compound; space group; functional; shear modulus [GPa]
Ba2AgSbO6; I4/m; ML-r²SCAN; 44.9